| Crystal | Space group | Case | Theory | Remark | Result |
|---|---|---|---|---|---|
| Cs2ZnSn | Cmcm | - | ML-DD-r2SCANH with spin-orbit coupling | - | predicted Eg 1.09 eV |
| Sr2CaSiTe | P63/mmc | neutral Te vacancy, Te-rich | ML-r2SCAN+rVV10 | - | E_f 4.42 eV |
| amorphous SiO2/HfO2 interface modified by an oxide layer of 75 at.% Gd and 25 at.% W on a cation basis | - | - | ML-r²SCAN | a learned potential made the glass; this method failed a lab check; the HfO2 is largely crystalline | gate threshold voltage shift -0.310 V |
| GaP/AlGaAs (Al content 62.5%) heterojunction, coherently strained to (001)-oriented In0.4375Ga0.5625P | - | - | ML-HSE06 + SOC | this method failed a lab check | VBO (GaP − Al0.625Ga0.375As) 0.03 eV |